{"compound": "crystalline MoNbN2 deposited on a-Al2O3", "method": "ML-r²SCAN", "remark": "a learned potential made the glass", "unrelaxed work of separation [J m⁻²]": 1.61}